Machine-learning estimates:

| Compound | Space group | Theory | Lowest plasma frequency [eV] |
|---|---|---|---|
| Mg2Ag12Ga7 | P-3, #147 | ML-r²SCAN | 5.34 |
| Ni2AlSi | P21 | ML-r²SCAN | 3.74 |
| Cr2LiRh6 | C2/m | ML-r²SCAN | 2.59 |
| Pt4SnSi3 | Pm, #6 | ML-r²SCAN | 4.12 |
| Mg16AuBi12 | Cm, #8 | ML-r²SCAN | 0.87 |
| Bi3NiMn2O9 | C2/c, #15 | ML-r²SCAN+U | 1.20 |
| Mg2PtPdAl4 | R-3m, #166 | ML-r²SCAN | 5.55 |
| ScPd2Zn10 | Fmmm, #69 | ML-r²SCAN | 4.80 |
| Y9Nb12Al9Ag12Sn | Amm2, #38 | ML-r²SCAN | 1.38 |
| CaSc3Zn4 | P4/mmm | ML-r²SCAN | 3.59 |
| Ag4Zn3 | I4/mmm, #139 | ML-r²SCAN+rVV10 | 8.00 |
| Sc3MnSiGe2P | P1, #1 | ML-r²SCAN | 1.29 |
| Y5SbTe13Se3 | Cmmm, #65 | ML-r²SCAN+rVV10 | 0.25 |
| Cu2Au3Al | Cmmm, #65 | ML-r²SCAN | 7.65 |
| CaRh6P4 | P-6m2, #187 | ML-r²SCAN | 2.80 |
| Pd8Cr2Ge | C2/m | ML-r²SCAN | 2.07 |
| Ba8BiAs4 | Imm2, #44 | ML-r²SCAN+rVV10 | 0.29 |
| Co3Si2 | Pmma, #51 | ML-r²SCAN | 2.01 |
| Sc2Pt2Pd15 | R-3m, #166 | ML-r²SCAN | 2.85 |
| ScLa2Cu9 | R-3m, #166 | ML-r²SCAN | 2.98 |
| TaMo2N4 | P63/mmc, #194 | ML-r²SCAN | 1.93 |
| CaCo4As2 | P42/mnm, #136 | ML-r²SCAN | 2.38 |
| Ca2Pd4CuSi3 | P-4m2, #115 | ML-r²SCAN | 4.06 |
| Mn6Rh5Pt | Cmmm, #65 | ML-r²SCAN | 3.60 |